La2Pt3ZnP4 (P4/mmm, #123) / ML-r²SCAN / energy of formation -1.0 eV per atom
Sr2HgAs2 (Cmc2_1, #36), Pm on the Hg site (Pm_Hg), under the most favorable growth conditions for the defect / ML-r2SCAN+rVV10 with HSE06 band edges (remark: further charges may be stable) / formation energy with Fermi level in mid gap 1.2 eV
Y2Pt4Al3Sn (P-4m2, #115) / ML-r²SCAN / resistivity at 300 K 32 μΩ cm
CoAl on 3C-SiC(001) / ML-r2SCAN with HSE06 band edges (remark: this method failed a lab check) / electron barrier 0.5 eV